orthorhombic DyPt₃Si₂ (Imma, orthorhombic) | ML-r²SCAN | Drude plasma energy ħΩ_p 3.4 eV
tetragonal SrYTaVPt₆ (P4/mmm, tetragonal) | ML-r2SCAN, from the Fermi surface | average plasma frequency ωp 3.3 eV
tetragonal MgMnSc₂ (P4/mmm, tetragonal) | ML-r²SCAN | Drude plasma energy ħΩ_p 3.6 eV
orthorhombic In₂Co₈Sn₃Pd₂ (Pbam, orthorhombic) | ML-r²SCAN | Drude plasma energy ħΩ_p 3.4 eV
monoclinic La₁₅Os₅C₁₉ (Cm, monoclinic) | ML-r2SCAN+rVV10, from the Fermi surface | average plasma frequency ωp 1.2 eV
hexagonal ThCuAl (P6̄2m, hexagonal) | ML-r2SCAN, from the Fermi surface | average plasma frequency ωp 2.5 eV
RuRh6Pt5 (Immm) | ML-r²SCAN | Drude plasma energy ħΩ_p 6.0 eV
orthorhombic Sc₅PTe₄ (Immm, orthorhombic) | ML-r²SCAN | plasma energy ħω_p (r2SCAN) 3.5 eV
monoclinic Sn₄MgMnCu₂ (P2/m, monoclinic) | ML-r²SCAN | Drude plasma energy ħΩ_p 4.9 eV
monoclinic FMg₃Ir₂ (C2/m, monoclinic) | ML-r²SCAN | Drude plasma energy ħΩ_p 3.6 eV
hexagonal SrRuSn (P6̄m2, hexagonal) | ML-r²SCAN | Drude plasma energy ħΩ_p 3.5 eV
trigonal Ba₃Y₂OsO₉ (P3̄m1, trigonal) | ML-r²SCAN | Drude plasma energy ħΩ_p 0.9 eV